Surrogate-model predictions

When a lutetium–chromium defect pair (Lu_{Hf}–Cr_{i}) in monoclinic hafnium oxide is calculated with surrogate hybrid DFT (HSE06) (remark: shallow levels aren't counted), the trap level Et − Ev (2+/+) is 2.4 eV.

When a molybdenum–zinc defect pair (Mo_{Ga}–Zn_{Ga}) in monoclinic gallium oxide is calculated with ML-hybrid DFT (HSE06) (remark: shallow levels aren't counted), the trap level Et − Ev (2+/+) is 1.75 eV.